Surrogate-model predictions for possibly hypothetical materials (not calculations).

Calculations on amorphous Sn0.82Ti0.18Ox with ML-r2SCAN with HSE06's shift (remark: a learned potential made the glass; this method failed a lab check) yield a predicted optical band gap (Tauc) of 2.92 eV.

Calculations on amorphous Ge0.54S0.24Sb0.15Te0.07 with ML-r2SCAN with HSE06's shift (remark: a learned potential made the glass; this method failed a lab check) yield a predicted optical band gap (Tauc) of 0.40 eV.

With ML-r2SCAN with HSE06's shift, we obtain for amorphous Ta0.69Si0.22Hf0.09O2.34 (remark: a learned potential made the glass; this method failed a lab check) a predicted optical band gap (Tauc) of 4.86 eV.

Calculations on amorphous La-Zr (20 at.% Zr, balance La) with ML-r2SCAN with HSE06's shift (remark: a learned potential made the glass; this method failed a lab check) yield a predicted optical band gap (Tauc) of 2.24 eV.

With ML-r2SCAN with HSE06's shift, we obtain for amorphous In0.62Sn0.25Zn0.09Zr0.04O1.6 (remark: a learned potential made the glass; this method failed a lab check) a predicted optical band gap (Tauc) of 2.20 eV.

With ML-r2SCAN with HSE06's shift, we obtain for amorphous Si54B28Al11Ti7 oxide (remark: a learned potential made the glass; this method failed a lab check) a predicted optical band gap (Tauc) of 4.93 eV.

With ML-r2SCAN with HSE06's shift, we obtain for amorphous Ge18As14Se68 (remark: a learned potential made the glass; this method failed a lab check) a predicted optical band gap (Tauc) of 1.75 eV.

With ML-r2SCAN with HSE06's shift, we obtain for amorphous Pb56Si25B19 oxide (remark: a learned potential made the glass; this method failed a lab check) a predicted optical band gap (Tauc) of 3.60 eV.

Calculations on amorphous C45B32Li14Ta9 oxide with ML-r2SCAN with HSE06's shift (remark: a learned potential made the glass; this method failed a lab check) yield a predicted optical band gap (Tauc) of 5.37 eV.

Calculations on amorphous Hf0.45Ti0.28Ta0.27O2.13 with ML-r2SCAN with HSE06's shift (remark: a learned potential made the glass; this method failed a lab check) yield a predicted optical band gap (Tauc) of 4.35 eV.

With ML-r2SCAN with HSE06's shift, we obtain for amorphous Al59Hf41 oxynitride with 54% N (remark: a learned potential made the glass; this method failed a lab check) a predicted optical band gap (Tauc) of 3.71 eV.

With ML-r2SCAN with HSE06's shift, we obtain for amorphous Si0.64Bi0.36O1.82 (remark: a learned potential made the glass; this method failed a lab check) a predicted optical band gap (Tauc) of 4.39 eV.

Calculations on amorphous As22Ge4Hf74 with ML-r2SCAN with HSE06's shift (remark: a learned potential made the glass; this method failed a lab check) yield a predicted optical band gap (Tauc) of 2.79 eV.

Calculations on amorphous Te0.72Sc0.21Al0.07 with ML-r2SCAN with HSE06's shift (remark: a learned potential made the glass; this method failed a lab check) yield a predicted optical band gap (Tauc) of 1.04 eV.

With ML-r2SCAN with HSE06's shift, we obtain for amorphous barium silicon oxynitride (Ba0.53Si0.47O0.66N0.54) (remark: a learned potential made the glass; this method failed a lab check) a predicted optical band gap (Tauc) of 3.41 eV.

Calculations on amorphous Ag34Sb25Te37Se4 with ML-r2SCAN with HSE06's shift (remark: a learned potential made the glass; this method failed a lab check) yield a predicted optical band gap (Tauc) of 0.56 eV.